At the ML-r²SCAN+rVV10 level, amorphous Ni92Si8 oxide (remark: a learned potential made the glass) shows a Young's modulus of 102 GPa.
At the ML-r²SCAN+rVV10 level, glassy Ga–As–Se (50 at.% Ga, 22 at.% As and 28 at.% Se) (remark: a learned potential made the glass) shows a Young's modulus of 58 GPa.
At the ML-r²SCAN+rVV10 level, glassy hafnium magnesium aluminum oxide (Mg/(Hf+Mg+Al) = 0.26, Al/(Hf+Mg+Al) = 0.24) (remark: a learned potential made the glass) shows a Young's modulus of 146 GPa.
At the ML-r²SCAN+rVV10 level, amorphous Zr84Pb16 oxide (remark: a learned potential made the glass) shows a Young's modulus of 111 GPa.
According to ML-r2SCAN meta-GGA, melt-quenched amorphous Hf–Y–Al–P (51 at.% Hf, 24 at.% Y, 11 at.% Al and 14 at.% P) (remark: a learned potential made the glass; the modulus is about 15% above a fully relaxed glass's) has a Young's modulus of 90 GPa.
At the ML-r2SCAN meta-GGA level, melt-quenched amorphous Ca–Ta–W (56 at.% Ca, 35 at.% Ta and 9 at.% W) (remark: a learned potential made the glass; the modulus is about 15% above a fully relaxed glass's) shows a Young's modulus of 29.8 GPa.
At the ML-r²SCAN+rVV10 level, glassy niobium silicon lanthanum oxide (Si/(Nb+Si+La) = 0.17, La/(Nb+Si+La) = 0.13) (remark: a learned potential made the glass) shows a Young's modulus of 66 GPa.
According to ML-r²SCAN+rVV10, amorphous Ti61Si33Pb6 oxide (remark: a learned potential made the glass) has a Young's modulus of 83 GPa.
At the ML-r²SCAN+rVV10 level, glassy lanthanum strontium oxide (Sr/(La+Sr) = 0.32) (remark: a learned potential made the glass) shows a Young's modulus of 64 GPa.
According to ML-r2SCAN meta-GGA, amorphous Fe80B13Co7 (remark: a learned potential made the glass; the modulus is about 15% above a fully relaxed glass's) has a Young's modulus of 161 GPa.
According to ML-r²SCAN+rVV10, glassy tantalum gallium lanthanum oxide (Ga/(Ta+Ga+La) = 0.35, La/(Ta+Ga+La) = 0.12) (remark: a learned potential made the glass) has a Young's modulus of 89 GPa.
At the ML-r²SCAN+rVV10 level, glassy silicon lanthanum titanium oxide (La/(Si+La+Ti) = 0.39, Ti/(Si+La+Ti) = 0.15) (remark: a learned potential made the glass) shows a Young's modulus of 78 GPa.
According to ML-r²SCAN+rVV10, glassy B–C (34 at.% B and 66 at.% C, mass density 2.504 g cm⁻³) (remark: a learned potential made the glass) has a Young's modulus of 341 GPa.
According to ML-r2SCAN meta-GGA, melt-quenched amorphous Cr–Co–Hf–Si (45 at.% Cr, 31 at.% Co, 15 at.% Hf and 9 at.% Si) (remark: a learned potential made the glass; the modulus is about 15% above a fully relaxed glass's) has a Young's modulus of 129 GPa.
At the ML-r2SCAN meta-GGA level, amorphous Si58B19Zr12Nb11 (remark: a learned potential made the glass; the modulus is about 15% above a fully relaxed glass's) shows a Young's modulus of 136 GPa.
At the ML-r²SCAN+rVV10 level, amorphous Fe74Hf16Y10 oxynitride with 44% N (remark: a learned potential made the glass) shows a Young's modulus of 122 GPa.
According to ML-r²SCAN+rVV10, glassy SiCaBYON (22 at.% Si, 11.9 at.% Ca, 6.2 at.% B, 4 at.% Y, 25.8 at.% O and 30.2 at.% N) (remark: a learned potential made the glass) has a Young's modulus of 110 GPa.
According to ML-r²SCAN+rVV10, glassy Ti–Si–Te (15 at.% Ti, 29 at.% Si and 56 at.% Te) (remark: a learned potential made the glass) has a Young's modulus of 25.6 GPa.
According to ML-r²SCAN+rVV10, glassy SiBCN (atomic ratio Si:B:C:N = 9:37:36:18, mass density 2.620 g cm⁻³) (remark: a learned potential made the glass) has a Young's modulus of 290 GPa.
At the ML-r²SCAN+rVV10 level, glassy MgBON (28.3 at.% Mg, 20.5 at.% B, 35.9 at.% O and 15.4 at.% N) (remark: a learned potential made the glass) shows a Young's modulus of 105 GPa.
At the ML-r²SCAN+rVV10 level, glassy Si–As–Se (29 at.% Si, 24 at.% As and 47 at.% Se) (remark: a learned potential made the glass) shows a Young's modulus of 18.2 GPa.
At the ML-r²SCAN+rVV10 level, amorphous Lu36As25S39 (remark: a learned potential made the glass) shows a Young's modulus of 62 GPa.
According to ML-r²SCAN+rVV10, amorphous Sn50Ti41Sc9 oxide (remark: a learned potential made the glass) has a Young's modulus of 126 GPa.
According to ML-r²SCAN+rVV10, glassy C:H (14 at.% H, mass density 2.819 g cm⁻³) (remark: a learned potential made the glass) has a Young's modulus of 568 GPa.
According to ML-r²SCAN+rVV10, amorphous Si87Mg13 oxynitride with 54% N (remark: a learned potential made the glass) has a Young's modulus of 167 GPa.
At the ML-r²SCAN+rVV10 level, melt-quenched amorphous titanium (mass density 3.044 g cm⁻³) (remark: a learned potential made the glass) shows a Young's modulus of 156 GPa.
At the ML-r²SCAN+rVV10 level, glassy BSiSrHfON (15.9 at.% B, 11 at.% Si, 8.2 at.% Sr, 5.7 at.% Hf, 46.1 at.% O and 13 at.% N) (remark: a learned potential made the glass) shows a Young's modulus of 72 GPa.
According to ML-r²SCAN+rVV10, amorphous As64P22Al14 oxide (remark: a learned potential made the glass) has a Young's modulus of 50.3 GPa.
According to ML-r²SCAN+rVV10, amorphous Mg40Zr30Ta18Y12 oxide (remark: a learned potential made the glass) has a Young's modulus of 125 GPa.
According to ML-r²SCAN+rVV10, glassy indium tin gallium aluminum oxide (Sn/(In+Sn+Ga+Al) = 0.34, Ga/(In+Sn+Ga+Al) = 0.14, Al/(In+Sn+Ga+Al) = 0.09) (remark: a learned potential made the glass) has a Young's modulus of 119 GPa.
According to ML-r²SCAN+rVV10, amorphous Nb59Si41 oxynitride with 58% N (remark: a learned potential made the glass) has a Young's modulus of 138 GPa.
According to ML-r²SCAN+rVV10, amorphous P68H23O9 at 1.826 g/cm³ (remark: a learned potential made the glass) has a Young's modulus of 33.0 GPa.